Within ML-r²SCAN+rVV10, RuAl(110) on La-ended La2SiO5(010) (X1 oxyorthosilicate structure) (remark: this method failed a lab check) is found to have a work of separation of 1.1 J/m².

Within ML-r²SCAN+rVV10, a CuPd(110)/Re-terminated rhenium diboride-structured rhenium diboride (0001) stack (remark: this method failed a lab check) is found to have a work of separation of 4.4 J/m².

a platinum(001)/Ti-terminated Mn5Si3-structured pentatitanium trisilicide (10−11) stack was studied in ML-r²SCAN+rVV10 (remark: this method failed a lab check), where its work of separation equals 5.5 J/m².

Within ML-r²SCAN+rVV10, a chromium(110)/β-NaFeO2-structured magnesium silicon nitride (100) stack (remark: this method failed a lab check) is found to have a work of separation of 2.7 J/m².

an iridium(111)/molybdenum disilicide-structured tungsten disilicide (110) stack was studied in ML-r²SCAN+rVV10 (remark: this method failed a lab check), where its work of separation equals 5.2 J/m².

Within ML-r²SCAN+rVV10, Ir(001) on Ca-ended CaTiO3(010) (orthorhombic perovskite structure) (remark: this method failed a lab check) is found to have a work of separation of 1.4 J/m².

Within ML-r²SCAN+rVV10, Cr(110) on V-ended V3Si(001) (A15 structure) (remark: this method failed a lab check) is found to have a work of separation of 4.2 J/m².

Within ML-r²SCAN+rVV10, a cadmium(0001)/MoSi-terminated A15-structured trimolybdenum silicide (001) stack (remark: this method failed a lab check) is found to have a work of separation of 2.1 J/m².